compound  space group  theory  remark  result
YbNi4As2  P42/mnm  ML-DFT-r2SCAN  -  shear modulus μ 65 GPa
F-43m BeTe(110) on Ia-3 La2O3(110)  -  ML-r2SCAN+rVV10 with HSE06 band edges  -  VBO (BeTe − La2O3) 2.5 eV
Ca2 O4 Ti1  P4_2/mmc, #131  ML-DFT-r2SCAN  -  mean linear CTE at 300 K 10 ppm/K
tetragonal Bi2O2Se(103) covered by orthorhombic NiGe(101)  -  ML-r2SCAN+rVV10  this method failed a lab check  ideal work of separation (W_sep) 1.3 J/m²